At the ML-r2SCAN level, VSr<sub>3</sub>Pd<sub>4</sub> (#69) shows a ρλ along the most favorable axis of 22.8 ×10⁻¹⁶ Ω m².
At the ML-r²SCAN+rVV10 level, AlZnY<sub>2</sub> (#160) shows a ρλ along the most favorable axis of 20.6 ×10⁻¹⁶ Ω m².
At the ML-r2SCAN level, Ba2Pd4Ga3Bi (P-4m2) shows a ρλ along the most favorable axis of 14.1 ×10⁻¹⁶ Ω m².
At the ML-r2SCAN level, RhFeLaSi<sub>2</sub> (#2) shows a ρλ along the most favorable axis of 28.6 ×10⁻¹⁶ Ω m².
According to ML-r2SCAN, AgPd<sub>2</sub>Mg (#123) has a ρλ along the most favorable axis of 11.2 ×10⁻¹⁶ Ω m².
According to ML-r2SCAN, SnGaMgSc (#47) has a ρλ along the most favorable axis of 11.3 ×10⁻¹⁶ Ω m².
At the ML-r2SCAN level, BaAg7Ge5 (Imm2) shows a ρλ along the most favorable axis of 16.8 ×10⁻¹⁶ Ω m².
According to ML-r²SCAN+rVV10, InMg<sub>6</sub>Sb<sub>5</sub> (#12) has a ρλ along the most favorable axis of 37.4 ×10⁻¹⁶ Ω m².
According to ML-r2SCAN, V<sub>8</sub>NbTa<sub>7</sub>Sr<sub>16</sub> (#141) has a ρλ along the most favorable axis of 34.7 ×10⁻¹⁶ Ω m².
According to ML-r²SCAN+rVV10, Ba3ZnCa4 (Immm) has a ρλ along the most favorable axis of 38.0 ×10⁻¹⁶ Ω m².
According to ML-r²SCAN+rVV10, europium oxyiodide (#129) has a ρλ along the most favorable axis of 71 ×10⁻¹⁶ Ω m².
According to ML-r2SCAN, Pt<sub>2</sub>Ga<sub>3</sub>In<sub>3</sub>Cs<sub>6</sub> (#12) has a ρλ along the most favorable axis of 36.5 ×10⁻¹⁶ Ω m².
According to ML-r2SCAN, CuPd<sub>2</sub>Sr<sub>8</sub> (#8) has a ρλ along the most favorable axis of 36.8 ×10⁻¹⁶ Ω m².
According to ML-r2SCAN, Rh<sub>3</sub>YSi<sub>7</sub> (#167) has a ρλ along the most favorable axis of 87 ×10⁻¹⁶ Ω m².
According to ML-r2SCAN, RuAuGeBa (Pmmm) has a ρλ along the most favorable axis of 14.4 ×10⁻¹⁶ Ω m².
According to ML-r2SCAN, RhNi<sub>6</sub>Ti (#123) has a ρλ along the most favorable axis of 9.5 ×10⁻¹⁶ Ω m².
At the ML-r2SCAN level, Ca<sub>5</sub>Y<sub>2</sub>Si<sub>5</sub>Pd<sub>12</sub> (#65) shows a ρλ along the most favorable axis of 16.2 ×10⁻¹⁶ Ω m².
At the ML-r2SCAN level, Pd<sub>2</sub>RhCo (#187) shows a ρλ along the most favorable axis of 6.53 ×10⁻¹⁶ Ω m².
At the ML-r2SCAN level, ZnAg<sub>3</sub>P<sub>2</sub>Pd<sub>7</sub> (#164) shows a ρλ along the most favorable axis of 14.9 ×10⁻¹⁶ Ω m².
At the ML-r2SCAN level, TaMg<sub>4</sub>Hf (#12) shows a ρλ along the most favorable axis of 13.2 ×10⁻¹⁶ Ω m².
According to ML-r2SCAN, Ti<sub>2</sub>Sc<sub>2</sub>Si<sub>3</sub> (#12) has a ρλ along the most favorable axis of 19.0 ×10⁻¹⁶ Ω m².
According to ML-r2SCAN, Cr<sub>2</sub>Tm<sub>2</sub>C<sub>3</sub> (#12) has a ρλ along the most favorable axis of 16.4 ×10⁻¹⁶ Ω m².
At the ML-r2SCAN level, Al<sub>2</sub>Au<sub>2</sub>YNiTi<sub>2</sub> (#115) shows a ρλ along the most favorable axis of 17.7 ×10⁻¹⁶ Ω m².
At the ML-r2SCAN level, Fe<sub>3</sub>CrZnCaGe<sub>3</sub> (#164) shows a ρλ along the most favorable axis of 19.5 ×10⁻¹⁶ Ω m².